Formula  Space group  System  Method  Remark  Result
amorphous Si$_{0.55}$Y$_{0.31}$Ta$_{0.14}$O$_{x}$N$_{y}$ (N/(N+O) = 0.15)  -  -  ML-DFT-r2SCAN  a learned potential made the glass  predicted gap with tail states 3.4 eV
AlCuGeTe$_{5}$Se  P2$_{1}$/c, monoclinic  -  ML-r2SCAN and r2SCAN+rVV10  -  static dielectric constant 15
Co with Y in solid solution (750 K)  -  -  ML-DFT-r2SCAN  -  free energy of segregation to grain boundaries -1.5 eV
amorphous Al$_{0.63}$Ge$_{0.33}$B$_{0.04}$O$_{1.665}$  -  -  ML-r2SCAN+rVV10  a learned potential made the glass  Young's modulus 124 GPa
Hf$_{2}$Ge(101) (I4/mcm) grown on In(001) (I4/mmm)  -  -  ML-r2SCAN+rVV10  this method failed a lab check  work of separation 2.2 J/m²
sodium praseodymium telluride (NaPrTe$_{2}$)  Fd-3m, cubic  substitutional nitrogen impurity at the tellurium site ($\mathrm{N_{Te}}$)  ML-r2SCAN+rVV10 with HSE06 band edges  further charges may be stable; 4f levels left out  transition level above valence band (0/-1) 0.1 eV
Zr$_{16}$TiRh$_{15}$ intermetallic  Fm-3m, cubic  (211) surface plane  ML-DFT-r2SCAN  -  surface energy 1.8 J/m2
TlGa5Te8  P2  -  ML-r2SCAN+rVV10  without LO-TO splitting  highest zone-center phonon 236 cm-1
Fm-3m PbSe(100) on Ama2 Sr2SnS4(010), fit 3  -  -  ML-r2SCAN+rVV10 with HSE06 band edges  -  valence offset (film less substrate) 1.6 eV
W$_{5}$Si$_{3}$ on an AlP(001) substrate  -  -  ML-r2SCAN with HSE06 band edges  this method failed a lab check  electron barrier 0.7 eV
fcc Ni  -  dilute Sn solute  ML-DFT-r2SCAN  -  heat of solution from its element 0.1 eV
praseodymium nickel germanide (PrNi$_{6}$Ge$_{4}$)  R-3m, rhombohedral  (11-26) surface plane  ML-DFT-r2SCAN  -  work function 4.1 eV
MgHgCd2S4  P-3  -  ML-r2SCAN+rVV10  without LO-TO splitting  highest zone-center phonon 352 cm-1
W(N$_{3}$)$_{6}$  P-3, trigonal  -  ML-r2SCAN+rVV10  -  bulk modulus 12 GPa
lithium silver bismuth selenide (Li$_{2}$AgBi$_{3}$Se$_{6}$)  C2/m, monoclinic  (100) surface plane, from the bulk band edges  ML-r2SCAN+rVV10  -  ionization potential 4.6 eV
HfMo$_{2}$ on a CdSe(10-10) substrate  -  -  ML-DFT-r2SCAN  -  interface energy 0.5 J/m²